Learned estimates of DFT results for possibly hypothetical materials.

InGaAs (12.5% In)/ZnMgS (31.25% Zn) heterojunction on GaP(001) by ML-HSE06+SOC (remark: this method failed a lab check) => hole barrier from the first layer into the second 2.40 eV
Mg9Cd3Se2S10 (R-3), Cd_Mg, growth conditions giving the lowest defect formation energy by ML-r2SCAN+rVV10 with HSE06 band edges (remark: further charges may be stable) => formation energy with Fermi level in mid gap 0.08 eV